Estimated by a model fitted to DFT

[ML-HSE06 hybrid DFT] boron nitride [F-43m], Ga–Cl complex (Ga_B–Cl_N): association energy (> 0 is attractive) for Cl_N^{+1} + Ga_B^{0} -> (Cl_N–Ga_B)^{+1} = 1.45 eV
[ML-estimated HSE06 hybrid DFT] 2H-WS2 [P63/mmc], O on S's site next to Ti on W's site: association energy (> 0 is attractive) for O_S^{0} + Ti_W^{-1} -> (O_S–Ti_W)^{-1} = 0.37 eV
[estimated HSE06 hybrid DFT] magnesium oxide [Fm-3m], K–F complex (K_i–F_O): association energy (> 0 is attractive) for F_O^{+1} + K_i^{+1} -> (F_O–K_i)^{+2} = -0.42 eV
[surrogate HSE06 hybrid DFT] monoclinic hafnia [P2_1/c], Ti–Hf complex (Ti_Hf–Hf_O): association energy (> 0 is attractive) for Hf_O^{+3} + Ti_Hf^{0} -> (Hf_O–Ti_Hf)^{+3} = 1.92 eV
[ML-estimated HSE06 hybrid DFT] wurtzite gallium nitride [P6_3mc], Y–F complex (Y_Ga–F_N): association energy (> 0 is attractive) for p-type limit, EF = Ev = 0.51 eV
[ML-predicted HSE06 hybrid DFT] 4H-silicon carbide [P6_3mc], Pd–Be complex (Pd_Si–Be_Si): association energy (> 0 is attractive) for EF = Ev + Eg/2 = -0.19 eV
[surrogate HSE06 hybrid DFT] w-aluminum nitride, Fe–As complex (Fe_Al–As_N): association energy (> 0 is attractive) for As_N^{+2} + Fe_Al^{+1} -> (As_N–Fe_Al)^{+3} = 1.21 eV
[surrogate HSE06 hybrid DFT] β-gallium(III) oxide, Si–Cu complex (Si_Ga–Cu_Ga): association energy (> 0 is attractive) for Cu_Ga^{0} + Si_Ga^{+1} -> (Cu_Ga–Si_Ga)^{+1} = 0.26 eV
[surrogate HSE06 hybrid DFT] α-Al2O3 [R-3c], Li on Al's site next to Mg on Al's site: association energy (> 0 is attractive) for Li_Al^{+1} + Mg_Al^{+1} -> (Li_Al–Mg_Al)^{+2} = 0.56 eV
[estimated HSE06 hybrid DFT] wurtzite ZnO [P63mc], In on Zn's site next to La on Zn's site: association energy (> 0 is attractive) for In_Zn^{+1} + La_Zn^{+1} -> (In_Zn–La_Zn)^{+2} = -0.43 eV
[estimated HSE06 hybrid DFT] disilicon dinitride oxide [Cmc2_1], Be–Be complex (Be_i–Be_i): association energy (> 0 is attractive) for Be_i^{-2} + Be_i^{0} -> (Be_i–Be_i)^{-2} = 1.64 eV
[surrogate HSE06 hybrid DFT] beta-silicon nitride, O–La complex (O_N–La_Si): association energy (> 0 is attractive) for La_Si^{-1} + O_N^{-3} -> (La_Si–O_N)^{-4} = -0.35 eV
[ML-predicted HSE06 hybrid DFT] m-zirconium dioxide, Be–Ga complex (Be_i–Ga_Zr): association energy (> 0 is attractive) for Ga_Zr^{-1} + Be_i^{0} -> (Ga_Zr–Be_i)^{-1} = 0.79 eV
[estimated HSE06 hybrid DFT] bixbyite indium(III) oxide [Ia-3], Cr–F complex (Cr_i–F_O): association energy (> 0 is attractive) for n-type limit, EF = Ec = 0.12 eV
[ML-predicted HSE06 hybrid DFT] cubic boron arsenide [F-43m], Mo–Ca complex (Mo_B–Ca_B): association energy (> 0 is attractive) for Ca_B^{-1} + Mo_B^{+2} -> (Ca_B–Mo_B)^{+1} = 0.98 eV
[ML-estimated HSE06 hybrid DFT] diamond cubic silicon, Mn–Cr complex (Mn_i–Cr_i): association energy (> 0 is attractive) for p-type limit, EF = Ev = -0.06 eV